# Approximate values from a learned model for known or invented materials

Within ML-DFT (r2SCAN), the manganese rhodium phosphide MnRh$_{4}$P$_{12}$ (space group Im$\bar{3}$, #204) (remark: without LO-TO splitting) is found to have an ω$_{max}$(Γ) of 434 1/cm.
CaTeO$_{3}$ (calcium tellurite) (space group P2$_{1}$/c, #14) was studied in ML-DFT (r2SCAN) (remark: without LO-TO splitting), where its ω$_{max}$(Γ) equals 784 1/cm.
the barium scandium tin oxide Ba$_{3}$Sc$_{2}$SnO$_{9}$ (space group P$\bar{3}$m1, #164) was studied in ML-r²SCAN+U (remark: without LO-TO splitting), where its ω$_{max}$(Γ) equals 687 1/cm.
the ruthenium boride Ru$_{15}$B$_{4}$ (space group I$\bar{4}$3d, #220) was studied in ML-DFT (r2SCAN) (remark: without LO-TO splitting), where its ω$_{max}$(Γ) equals 558 1/cm.
Within ML-DFT (r2SCAN), TiAl$_{2}$NO$_{4}$F$_{5}$ (space group C2/m, #12) (remark: without LO-TO splitting) is found to have an ω$_{max}$(Γ) of 1654 1/cm.
Within ML-r²SCAN+U, the calcium manganese oxide CaMn$_{2}$O$_{3}$ (space group P$\bar{3}$m1, #164) (remark: without LO-TO splitting) is found to have an ω$_{max}$(Γ) of 518 1/cm.
Within ML-DFT (r2SCAN), Al$_{12}$Zn$_{3}$Ag$_{3}$As$_{13}$Se$_{7}$ (space group R3, #146) (remark: without LO-TO splitting) is found to have an ω$_{max}$(Γ) of 378 1/cm.
Si$_{3}$(LuO$_{4}$)$_{2}$·8H$_{2}$O (space group C2/m, #12) was studied in ML-r²SCAN+rVV10 (remark: without LO-TO splitting), where its ω$_{max}$(Γ) equals 3775 1/cm.